Surrogate-model predictions

Crystal & Space group & Case & Method & Result \\
\hline
4H-SiC & P63mc & Al on Si's site next to Sb on C's site & estimated HSE & binding energy (energy released on pairing) for Al_Si⁰ + Sb_C⁺ -> (Al_Si–Sb_C)⁺ 1.1 eV \\
HfO₂ & Pca2₁ & indium–vacancy defect pair (In_Hf–V_O) & ML-predicted HSE & binding energy (energy released on pairing) for In_Hf⁻ + V_O²⁺ -> (In_Hf–V_O)⁺ 0.93 eV \\